Machine-learning estimates, not calculations

[estimated r2SCAN+rVV10] AlB2-type YbSi₂(101̄1)/cubic HfC(100) interface: work of separation per unit area = 1.6 J/m^2
[estimated r2SCAN+rVV10] rhombohedral LaCuO₃(112̄0)/α-CdP₂(100) interface (remark: this method failed a lab check: work of separation): work of separation per unit area = 2 J/m^2
[estimated r2SCAN+rVV10] cubic HoTe(100)/cubic PbSe(110) interface (remark: this method failed a lab check: work of separation): work of separation per unit area = 0.8 J/m^2
[estimated r2SCAN+rVV10] Pm-3m MgPd(110) on I4/m Ti5Te4(100): work of separation per unit area = 0.8 J/m^2